Surrogate-model predictions

A V_O-W_Hf pair in ordered Hf₀.₅Zr₀.₅O₂ in Pc (chemically ordered alloy) was studied in estimated HSE, where its binding energy (positive if they attract) (W_Hf(+1) + v_O(+2) → W_Hf–v_O(+3)) equals 0.13 eV.

A P_Al-Cl_O pair in alpha-aluminium oxide in R3̄c was studied in ML-estimated HSE, where its binding energy (positive if they attract) (Cl_O(+1) + P_Al(0) → Cl_O–P_Al(+1)) equals 0.77 eV.